Values estimated by a neural network for known or invented materials

ML-DFT (r2SCAN) gives As3Ir4La2Mn (space group #115) a plasma frequency of 1.87 eV.

ML-DFT (r2SCAN) gives CaIn2O6Sn (11-23) (space group #146) a surface energy σ of 1.36 J/m^2.